Crystal	Method	Remark	Gravimetric density [g/cm³]
melt-quenched amorphous Si₀.₅₃W₀.₃Sc₀.₁₇O₀.₅₉N₁.₀₉	ML-r2SCAN+rVV10	a learned potential made the glass	5.18
melt-quenched amorphous Ga₁₉As₂₁Sb₁₅S₄₅ (at.%)	ML-r2SCAN+rVV10	a learned potential made the glass	4.08
melt-quenched amorphous (Al₂O₃)₀.₃₃₈(BaO)₀.₄₉₆(Y₂O₃)₀.₁₆₅	ML-r2SCAN+rVV10	a learned potential made the glass	4.46
amorphous Si94Cu6 oxynitride with 10% N	ML-r2SCAN+rVV10	a learned potential made the glass	2.41
melt-quenched amorphous Si₀.₉Zr₀.₀₃B₀.₀₄Al₀.₀₃O₀.₉₆N₀.₆₇	ML-r2SCAN+rVV10	a learned potential made the glass	2.71
amorphous In46Ga20W17Sn17 oxide	ML-r2SCAN+rVV10	a learned potential made the glass	6.59
a-W₈₈Al₁₂ (at.%)	ML-r2SCAN	a learned potential made the glass	16.56
amorphous Zn63Si29Sc8 oxide	ML-r2SCAN+rVV10	a learned potential made the glass	4.30
amorphous Pt92Zr8 oxynitride with 46% N	ML-r2SCAN+rVV10	a learned potential made the glass	9.28
a-Fe₆₈Co₈B₂₄ (at.%)	ML-r2SCAN	a learned potential made the glass	7.38
a-Zr₈₉Al₁₁ (at.%)	ML-r2SCAN	a learned potential made the glass	6.23
melt-quenched amorphous W₅₉Ge₁₃B₂₈ (at.%)	ML-r2SCAN	a learned potential made the glass	15.11
amorphous La86Mg14 oxide	ML-r2SCAN+rVV10	a learned potential made the glass	5.97
melt-quenched amorphous Al₂O₃–MgO (75.4 mol% Al₂O₃, 24.6 mol% MgO)	ML-r2SCAN+rVV10	a learned potential made the glass	3.11
melt-quenched amorphous (Sc₂O₃)₀.₃₈₉(HfO₂)₀.₆₁₁	ML-r2SCAN+rVV10	a learned potential made the glass	6.61
amorphous Zn67Sn12Se11Ga10 oxide	ML-r2SCAN+rVV10	a learned potential made the glass	5.60
a-Fe₅₀Co₂₃Zr₉Si₁₈ (at.%)	ML-r2SCAN	a learned potential made the glass	7.23
melt-quenched amorphous (In₂O₃)₀.₄₆₆(Al₂O₃)₀.₂₂₉(SnO₂)₀.₃₀₅	ML-r2SCAN+rVV10	a learned potential made the glass	6.00
melt-quenched amorphous (ZnO)₀.₃₅₇(SiO₂)₀.₂₉₂(GeO₂)₀.₂₇(P₂O₅)₀.₀₈₁	ML-r2SCAN+rVV10	a learned potential made the glass	3.56
a-Ta₃₇Al₂₆Ti₂₆W₁₁ (at.%)	ML-r2SCAN	a learned potential made the glass	10.37
amorphous Ga47Zn34Sn19 oxide	ML-r2SCAN+rVV10	a learned potential made the glass	5.68
amorphous Si66Ti34 oxide	ML-r2SCAN+rVV10	a learned potential made the glass	2.60
melt-quenched amorphous HfO₂–TeO₂ (56 mol% HfO₂, 44 mol% TeO₂)	ML-r2SCAN+rVV10	a learned potential made the glass	7.24
melt-quenched amorphous Si₀.₅₉Y₀.₄₁O₀.₇₂N₀.₇₂	ML-r2SCAN+rVV10	a learned potential made the glass	3.96